formula; symmetry; case; method; result
monoclinic Mg2VO4; No. 11; (121)-oriented surface; ML-DFT-r2SCAN; *NH3 adsorption energy ΔE from r2SCAN -1.07 eV
cubic Pd6Rh13Al4; No. 229; -; ML-DFT-r2SCAN; average linear thermal expansivity at T = 300 K 9.9 ×10⁻⁶ K⁻¹